Machine-learning estimates, not calculations

ML-estimated HSE06 run on polar orthorhombic HfO2 (space group Pca21), extra N atom between lattice sites as a nearest neighbour of Y occupying one Hf site finished: equilibrium binding energy at the host's own trapped hole's level = -0.11 eV
surrogate HSE06 run on 4H-SiC, 1NN complex of the B_C substitutional defect with a single F atom replacing C finished: neutral complex dissociation energy = 3.26 eV